# ML estimates for real and hypothetical materials (not simulated directly)

Formula; Symmetry; System; Functional; Remark; Result
Hf₂K₂Ir₃; R3̄m; -; ML-r2SCAN meta-GGA; -; predicted band gap 0.00 eV
Y2CdNi2Sn; Pmmm; (001) surface; ML-RPBE; -; adsorption energy of CO by RPBE -1.36 eV
Ba₃La₄O₉; R3; 300 K; ML-r2SCAN meta-GGA; -; isotopically pure lattice thermal conductivity 1.13 W/(m K)
ordered Hg₀.₅Zn₀.₅Se; Pna2₁; 300 K; ML-r2SCAN meta-GGA; -; isotopically pure lattice thermal conductivity 0.80 W/(m K)
Mn3InGaAs4; P21/m; -; ML-r2SCAN+rVV10; -; shear modulus 29.8 GPa
Pt₃Ge₅(101̄2); P6₃/mmc; -; ML-RPBE; -; adsorption energy of C by RPBE 3.71 eV
AsSe₂ bilayer; -; -; ML-r2SCAN+rVV10; this method failed a lab check; work of separation 0.303 J/m²
Ge₃H₇NS; P2₁2₁2₁; -; ML-r2SCAN+rVV10; -; predicted band gap 3.66 eV
CuAlS₂(110) [I4̄2d]/ZrO₂(110) [Pca2₁] interface; -; -; ML-r2SCAN+rVV10; this method failed a lab check; work of separation 1.74 J/m²
amorphous Si46Sr40Ti14 oxide; -; -; ML-r2SCAN meta-GGA; a learned potential made the glass; predicted gap with tail states 3.45 eV
Rh(111) bonded to MgTiO₃(101̄4); -; -; ML-r2SCAN+rVV10 with HSE06 band edges; -; electron barrier 1.54 eV
MgSe₂(100) [Pa3̄]/SrTiN₂(001) [P4/nmm] interface; -; -; ML-r2SCAN+rVV10; this method failed a lab check; work of separation 0.53 J/m²
RuAl(110) bonded to SrMoO₄(112); -; -; ML-r2SCAN+rVV10; this method failed a lab check; work of separation 0.89 J/m²
YbGe₃Pd₇; R3̄c; -; ML-r2SCAN meta-GGA; -; plasma frequency 2.85 eV
K2SrUTi4; P2/m; -; ML-HSE06 hybrid DFT; -; predicted band gap 0.00 eV
Cr(110)–1L-PdSe₂ interface; -; -; ML-r2SCAN+rVV10 with HSE06 band edges; this method failed a lab check; electron barrier 1.14 eV
CoSn₂(100) [I4/mcm]/Fe₂B(101) [I4/mcm] interface; -; -; ML-r2SCAN+rVV10; this method failed a lab check; work of separation 2.50 J/m²
LiFeSi; P21/m; (10-2) surface; ML-r2SCAN meta-GGA; -; surface energy 0.94 J/m²
Ca₄GeP₄; P4₂/nmc; Si(P) center; ML-r2SCAN with HSE06 band edges; further charges may be stable; transition level above valence band (0/-1) 0.70 eV
La₃Mn₂Ge₇S₁₀; C2/c; -; ML-r2SCAN+rVV10; -; energy of formation -1.08 eV per atom
HgSO₄; F4̄3m; -; ML-r2SCAN meta-GGA; without LO-TO splitting; top optical phonon 1156 cm⁻¹
Na₃GeSe₃; P2₁/c; -; ML-r2SCAN+rVV10; -; bulk modulus 25.1 GPa
Sr₄BWO₈; Cmmm; -; ML-r2SCAN+U; -; mean electron mass 1.36 electron masses
NbSeS2; P-1; -; ML-r2SCAN+rVV10; -; energy of formation -0.92 eV per atom
Y₈Te₄Se₅S₄; C2/m; -; ML-r2SCAN+rVV10; -; mean electron mass 0.71 electron masses
BaTi₀.₅Zr₀.₅O₃/PbGe₀.₅Hf₀.₅O₃ interface on a (001) NdGaO₃ substrate; -; -; an ML model of a dielectric-dependent hybrid + SOC; this method failed a lab check; electron barrier from the first layer into the second -0.11 eV
LiCa₂Er₂Ge₄; Cm; -; ML-r2SCAN meta-GGA; -; resistivity at 300 K 70 μΩ cm
a-(HfO₂)₀.₄₄₉(Al₂O₃)₀.₂₀₅(TiO₂)₀.₂₆₉(B₂O₃)₀.₀₇₇; -; -; ML-r2SCAN meta-GGA; a learned potential made the glass; static dielectric constant 15.0
CuGaSiSe₄; I4̄; -; ML-r2SCAN meta-GGA; -; static permittivity 9.6
Sr₄Ge₈BiIrRh₆; P1; -; ML-r2SCAN meta-GGA; -; plasma frequency 2.97 eV
a-(SiO₂)₀.₇₄₆(SrO)₀.₂₁₈(Ta₂O₅)₀.₀₃₆; -; -; an ML model of a learned potential; -; density 3.14 g/cm³
Er₂SiO₅; C2/c; 300 K; ML-r2SCAN meta-GGA; -; isotopically pure lattice thermal conductivity 3.3 W/(m K)